Estimates, from a fitted model

For each compound: ML-estimated band gap [electron volts]; ML-estimated hardness H [gigapascals]; ML-estimated thermal conductivity [W/(m K)]; ML-estimated average atomic volume [Å³ per atom]
CuF2Fe2Ge2S7: 1.60 3.10 1.9 20.3
AsCs2HgKSe4: 2.03 0.89 0.34 34.5
rhombohedral Mn0.03Ni0.97O (R-3m, No. 166): 3.67 5.9 21 9.12
Cl6EuHg3Se2: 2.72 0.75 0.53 27.3
Bi6Pd2Se26Sn3Sr9: 0.65 1.54 0.48 27.7
Ba2ZnO2Mn2S2: 2.13 3.73 1.8 18.98
Er0.1Lu0.9O4V: 3.73 7.4 6.8 12.91
Ga0.03In0.97CuS2: 1.51 2.74 5.1 21.1